Neural-network predictions (not first-principles results)

With ML-DFT (r2SCAN), we obtain for CaMg2Pt3 in P-3m1, no. 164 a shear modulus of 39.3 GPa.
Calculations on a-SnO2–MgO–GeO2 (61 mol% SnO2, 22 mol% MgO, 17 mol% GeO2) with ML-r²SCAN+rVV10 (remark: a learned potential made the glass) yield a formation energy of -1.94 eV/atom.